Task: estimate the ML-r²SCAN result for MoB in contact with β-Ga2O3(010).
Answer: interfacial energy 2.47 J m⁻²

Task: estimate the ML-r²SCAN result for NiAs on BP(001).
Answer: interfacial energy 1.01 J m⁻²

Q: What does ML-r²SCAN give for ZrCu5 in contact with BP(001)?
A: The interfacial energy is 0.87 J m⁻².

Task: estimate the ML-r²SCAN result for WB in contact with O-terminated diamond(001).
Answer: interfacial energy -1.06 J m⁻²

Q: What does ML-r²SCAN give for Zr2Rh in contact with ZnSe(110)?
A: The interfacial energy is -0.18 J m⁻².

Task: estimate the ML-r²SCAN result for LaGa2 in contact with AlSb(110).
Answer: interfacial energy 0.25 J m⁻²

Task: estimate the ML-r²SCAN result for RhO2 in contact with AlGaN2(0001).
Answer: interfacial energy -3.46 J m⁻²

Task: estimate the ML-r²SCAN result for Ti3Ir in contact with Ge(001).
Answer: interfacial energy 0.20 J m⁻²

Task: estimate the ML-r²SCAN result for LaTe in contact with N-terminated diamond(001).
Answer: interfacial energy 2.35 J m⁻²

Task: estimate the ML-r²SCAN result for NbN on AlGaAs2(110).
Answer: interfacial energy 0.52 J m⁻²

Q: What does ML-r²SCAN give for HfGe in contact with In2AsP(001)?
A: The interfacial energy is 0.40 J m⁻².

Q: What does ML-r²SCAN give for BeCo in contact with Ga2AsSb(110)?
A: The interfacial energy is 1.00 J m⁻².

Q: What does ML-r²SCAN give for YGa6 in contact with GaAs(001)?
A: The interfacial energy is 0.13 J m⁻².

Task: estimate the ML-r²SCAN result for Pt3Sn in contact with GaAs(110).
Answer: interfacial energy 0.29 J m⁻²

Q: What does ML-r²SCAN give for TiB in contact with AlGaSb2(001)?
A: The interfacial energy is 1.40 J m⁻².

Task: estimate the ML-r²SCAN result for ZrBi in contact with InAs(001).
Answer: interfacial energy -0.01 J m⁻²

Task: estimate the ML-r²SCAN result for ErZn12 in contact with BP(001).
Answer: interfacial energy 1.13 J m⁻²

Q: What does ML-r²SCAN give for PdGe in contact with GaSb(110)?
A: The interfacial energy is 0.54 J m⁻².

Q: What does ML-r²SCAN give for V4As3 in contact with CdS(10-10)?
A: The interfacial energy is 0.82 J m⁻².

Task: estimate the ML-r²SCAN result for LuB2 in contact with InAs(110).
Answer: interfacial energy 0.87 J m⁻²

Q: What does ML-r²SCAN give for Er in contact with BAs(110)?
A: The interfacial energy is -2.60 J m⁻².

Task: estimate the ML-r²SCAN result for Sr5Ge3 on SiGe(110).
Answer: interfacial energy 0.37 J m⁻²

Task: estimate the ML-r²SCAN result for Ir in contact with SiGe(001).
Answer: interfacial energy -1.15 J m⁻²

Q: What does ML-r²SCAN give for Y2Au in contact with CdSe(10-10)?
A: The interfacial energy is -1.87 J m⁻².